Surrogate-model predictions

anatase TiO$_2$, Re atom occupying a Ti lattice site paired with an interstitial Li atom by ML-HSE06 (remark: shallow levels aren't counted) → transition level above valence band (+3/+2) 2.93 eV
θ-Al$_2$O$_3$ (C2/m), Be atom occupying an Al lattice site paired with a F atom occupying an O lattice site by ML-predicted HSE06 → binding energy (positive if they attract) (Be_Al(0) + F_O(+1) → Be_Al–F_O(+1)) 0.42 eV